Rough figures, taken from calculations and perturbed at random

approximate r2SCAN run on Si3N4 [P63/m], interstitial Sb diffusion, β-phase, charge -1 finished: kinetic barrier to long-range diffusion (along [0 0 1]) = 0.21 eV
approximate HSE06 run on baddeleyite-type HfO2, nearest-neighbor pair of F on the O site and C replacing an O atom (remark: C_O–F_O(+5) may not be converged) finished: pair binding energy (C_O(+4) + F_O(+1) → C_O–F_O(+5)) = -1.3 eV
approximate HSE06 run on 4H-SiC, N_C-S_C pair finished: pair binding energy (N_C(+1) + S_C(+2) → N_C–S_C(+3)) = -1.32 eV
approximate HSE06 run on diamond cubic Si, Bi_Si-Ni_i complex finished: energy lowering upon pairing, Bi_Si(+1) + Ni_i(0) → Bi_Si–Ni_i(+1) = -0.32 eV